Estimated by a model fitted to DFT

Q: What does ML-estimated r2SCAN meta-GGA give for migration of the Cr interstitial in WSe2 (space group #194) (bulk 2H, +3 charge state)?
A: The migration barrier is 1.31 eV.

Task: estimate the surrogate r2SCAN meta-GGA result for V_O-mediated N_O diffusion in In2O3 (space group #206) (bixbyite, +3 charge state).
Answer: migration barrier 1.48 eV

Task: estimate the ML-predicted r2SCAN meta-GGA result for Re migration by the interstitial mechanism in SiC (space group P63mc) (4H, charge 0).
Answer: migration barrier 1.93 eV

Q: What does estimated r2SCAN meta-GGA give for migration of the Ta interstitial in SnO (space group #129) (tetragonal, +2 charge state)?
A: The migration barrier is 1.23 eV.